Output of a DFT surrogate for real and hypothetical materials (not calculations):

We ran ML-r²SCAN with HSE06 band edges on Cu on Sr's site in CuSrVO4 (Cmcm) (remark: further charges may be stable) and found that its (−/0) thermodynamic transition level above the valence band edge is 1.06 eV. We ran ML-HSE06 hybrid DFT on Ni on the vanadium site (Ni_V) in V2O5 (Pmmn, #59) (remark: further charges may be stable) and found that its (−/0) thermodynamic transition level above the valence band edge is 2.03 eV. When an As monovacancy (V_As) in BeSrSn2As4 (I-4, #82) is calculated with ML-HSE06 hybrid DFT (remark: further charges may be stable), the (−/0) thermodynamic transition level above the valence band edge is 0.29 eV. When Nb on Si's site in Zn2Si2As3P (C2) is calculated with ML-DD-RSH-CAM (remark: further charges may be stable), the (−/0) thermodynamic transition level above the valence band edge is 1.24 eV.